Learned estimates of DFT results for materials that may not exist

With ML-r2SCAN, we obtain for Zn3InPSe3 (R3m) a r2SCAN electronic dielectric constant of 7.1.

With ML-HSE06, we obtain for Ta2TiZnO8 (P2, No. 3) a high-frequency dielectric constant of 4.8.

Calculations on zinc silicate (P6122, No. 178) with ML-HSE06 yield a high-frequency dielectric constant of 2.9.

With ML-HSEsol, we obtain for ThCu2Rb2S4 (C2/m, No. 12) a high-frequency dielectric constant of 4.9.

Calculations on Ti4La2O11 (P63/m, No. 176) with ML-HSE06 yield a high-frequency dielectric constant of 4.8.

With ML-HSE06, we obtain for Ag3RhV2O8 (C2/m, No. 12) a high-frequency dielectric constant of 5.4.

With ML-r2SCAN, we obtain for Ag2GeTeS2 (P63mc, No. 186) a r2SCAN electronic dielectric constant of 9.

Calculations on Sc2BaSe4 (Pnma, No. 62) with ML-r2SCAN yield a r2SCAN electronic dielectric constant of 7.4.

Calculations on Ru3Ca4Sr2C3O18 (I4/mmm, No. 139) with ML-PBEsol+U yield a high-frequency dielectric constant of 5.7.

Calculations on Si7Sn8GeS24 (R3, No. 146) with ML-HSE06 yield a high-frequency dielectric constant of 6.5.

With ML-HSE06, we obtain for SbLa3O6 (C2, No. 5) a high-frequency dielectric constant of 4.1.

With ML-r2SCAN, we obtain for Ta2ZrUO10 (Fddd, No. 70) a high-frequency dielectric constant of 4.8.

With ML-r²SCAN and r²SCAN+rVV10, we obtain for Cs2Rb4Te2PtBr12 (P1, No. 1) a high-frequency dielectric constant of 3.5.

With ML-r2SCAN, we obtain for NiAg2GeO4 (C2/m, No. 12) a high-frequency dielectric constant of 6.1.

With ML-HSE06, we obtain for ZrMg2O4 (P-4m2, No. 115) a high-frequency dielectric constant of 3.4.

With ML-PBE0, we obtain for MgAs2O6 (P-31m, No. 162) a high-frequency dielectric constant of 3.3.

Calculations on Sn2HfO6 (C2/m, No. 12) with ML-r2SCAN yield a high-frequency dielectric constant of 4.1.

With ML-r²SCAN+U and HSE06, we obtain for SrK2O2 (I4/mmm, No. 139) a high-frequency dielectric constant of 2.7.

With ML-r2SCAN, we obtain for Ca2MgO3 (Cmcm, No. 63) a r2SCAN electronic dielectric constant of 3.3.

Calculations on GdLuO3 (R-3) with ML-HSE06 yield a high-frequency dielectric constant of 3.8.

With ML-HSE06, we obtain for TiCoBi2O6 (P21/c, No. 14) a high-frequency dielectric constant of 6.4.

Calculations on IrAgS2 (P63/mmc, No. 194) with ML-HSE06 yield a high-frequency dielectric constant of 9.

Calculations on RbErHgF6 (P312) with ML-HSE06, on the structure from r²SCAN+rVV10 yield a HSE06 electronic dielectric constant of 2.1.

With ML-r²SCAN and r²SCAN+rVV10, we obtain for AgCsTe (P213, No. 198) a high-frequency dielectric constant of 5.8.

Calculations on KBaVS4 (Pnma) with ML-r²SCAN and r²SCAN+rVV10 yield a high-frequency dielectric constant of 5.0.

With ML-r2SCAN, we obtain for Cu2SO3 (P21/c, No. 14) a r2SCAN electronic dielectric constant of 4.8.

Calculations on Al2Nb2CaSb3F31 (P-1, No. 2) with ML-HSE06 yield a high-frequency dielectric constant of 2.0.

Calculations on PtB2Mo4O16 (P-1, No. 2) with ML-r²SCAN and r²SCAN+rVV10 yield a high-frequency dielectric constant of 4.8.

Calculations on TiMgN2 (P2, No. 3) with ML-r2SCAN yield a high-frequency dielectric constant of 9.

Calculations on Sr2NiMoO6 (I4/m) with ML-HSE06, on the structure from r²SCAN+U yield a HSE06 electronic dielectric constant of 4.7.

With ML-r2SCAN, we obtain for TaLi2O3 (C2/m, No. 12) a high-frequency dielectric constant of 5.0.

With ML-r²SCAN+rVV10 and HSE06, we obtain for Bi2CdZnO4BrCl (Pm) a high-frequency dielectric constant of 4.5.